crystal, symmetry, case, theory, specific surface energy [J/m2]
MgH, Fm-3m, (110) surface, ML-r²SCAN, 0.65